Task: estimate the ML-PBEsol result for the TiMg3(1 0 1) surface [I4/mmm].
Answer: work function 3.71 eV